Machine-learning estimates, not calculations

With ML-estimated r2SCAN+rVV10, we obtain for the HoTe (100) (Fm-3m)/Nb4N5 (100) (I4/m) interface an ideal work of separation of 1.89 J m⁻².

Calculations on I41/amd CaCrO4(100) on Fm-3m PbF2(111) with ML-estimated r2SCAN+rVV10 yield an ideal work of separation of 0.68 J m⁻².

With ML-estimated r2SCAN+rVV10, we obtain for Im-3m K(111) on P63/mmc Dy(10-11) an ideal work of separation of 0.62 J m⁻².

With ML-estimated r2SCAN+rVV10, we obtain for the Ti3AlN (110) (Pm-3m)/OsSi (110) (P2_13) interface (remark: this method failed a lab check: work of separation) an ideal work of separation of 5.1 J m⁻².

With ML-estimated r2SCAN+rVV10, we obtain for a film of Cu (111) on TiC (110) (remark: this method has passed no lab check, and failed one on pairs that react) an ideal work of separation of 3.57 J m⁻².

With ML-estimated r2SCAN+rVV10, we obtain for the Si2N2O (110) (Cmc2_1)/Cu3VS4 (110) (P-43m) interface an ideal work of separation of 1.09 J m⁻².

With ML-estimated r2SCAN+rVV10, we obtain for the GaAs (110) (F-43m)/K3P (10-10) (P6_3/mmc) interface an ideal work of separation of 0.49 J m⁻².

Calculations on the ThRh3 (100) (Pm-3m)/ScAl3 (100) (Pm-3m) interface with ML-estimated r2SCAN+rVV10 yield an ideal work of separation of 6.63 J m⁻².

With ML-estimated r2SCAN+rVV10, we obtain for the AgI (100) (F-43m)/TeO2 (101) (P4_12_12) interface an ideal work of separation of 0.37 J m⁻².

With ML-estimated r2SCAN+rVV10, we obtain for the Tm (0001) (P6_3/mmc)/ZrO2 (110) (P2_1/c) interface (remark: this method failed a lab check: work of separation) an ideal work of separation of 2.21 J m⁻².

With ML-estimated r2SCAN+rVV10, we obtain for the Ag (100) (Fm-3m)/KErTe2 (10-11) (R-3m) interface (remark: this method failed a lab check: work of separation) an ideal work of separation of 0.61 J m⁻².

Calculations on a film of NiAl (110) on baddeleyite-structured HfO2 (−111) with ML-estimated r2SCAN+rVV10 (remark: this method failed a lab check: a work of adhesion's change between two substrates) yield an ideal work of separation of 1.03 J m⁻².

With ML-estimated r2SCAN+rVV10, we obtain for P-6m2 MoC(11-20) on I4/mmm Dy2O2Te(101) (remark: this method failed a lab check: work of separation) an ideal work of separation of 1.57 J m⁻².

With ML-estimated r2SCAN+rVV10, we obtain for the AgGaS2 (101) (I-42d)/BaSnO3 (110) (Pm-3m) interface an ideal work of separation of 1.06 J m⁻².

With ML-estimated r2SCAN+rVV10, we obtain for the TaN (100) (Fm-3m)/LiO (10-12) (P6_3/mmc) interface (remark: this method failed a lab check: work of separation) an ideal work of separation of 6.72 J m⁻².

Calculations on the SrSb2O6 (10-12) (P-31m)/SrWO4 (001) (I4_1/a) interface with ML-estimated r2SCAN+rVV10 yield an ideal work of separation of 1.05 J m⁻².